Surrogate-model predictions

With estimated HSE06, we obtain for F substituting for P paired with one S atom in place of a host P atom at nearest-neighbour distance in zinc-blende InP a binding energy of the pair in charge state +3 of -0.4 eV.